Estimated by a model fitted to DFT

Compound	System	Method	Result
HfO2	interstitial As atoms in the +1 charge state, monoclinic	surrogate HSE06	hopping barrier for long-range diffusion 2.84 eV
SiC	substitutional S on the C sublattice diffusing with a C vacancy in charge state 0, 3C	surrogate HSE06	migration enthalpy 4.24 eV